Estimates, from a fitted model

# ML-estimated lattice thermal conductivity κ_L [W m⁻¹ K⁻¹]; ML-estimated incompressibility [GPa]
FeSTm2: 5.6 80
Ce0.05Pr0.95Ni0.79Bi1.98: 1.38 74
GeSb2Se4: 0.57 41
CdLi2Se4Si: 2.57 43
Al4O3: 13.9 140
Cu0.51Ag0.49InTe2: 2.02 38
Mg3Sb0.75As0.75Bi0.49Te0.01: 0.95 46
OsSb2W: 5.3 140